compound; theory; electron barrier [eV]
copper(001)/potassium bromide (001) (rock salt type); ML-r2SCAN+rVV10 with HSE06 band edges; 2.1
cobalt(0001)/aluminum nitride (11−20) (wurtzite type); ML-r2SCAN+rVV10 with HSE06 band edges; 2.9
Al3Sc(111) on TiO2(001) (anatase structure); ML-r2SCAN+rVV10 with HSE06 band edges; 0.0
thallium(0001)/bismuth oxychloride (001) (matlockite type); ML-r2SCAN+rVV10 with HSE06 band edges; -0.2
titanium(0001)/sodium tantalate (120) (orthorhombic perovskite type); ML-r2SCAN+rVV10 with HSE06 band edges; -0.1
lanthanum(001)/lithium oxide (111) (antifluorite type); ML-r2SCAN+rVV10 with HSE06 band edges; 3.1
aluminum(111)/potassium bromide (001) (rock salt type); ML-r2SCAN+rVV10 with HSE06 band edges; 2.4
calcium(001)/yttrium oxide (110) (bixbyite type); ML-r2SCAN+rVV10 with HSE06 band edges; 1.0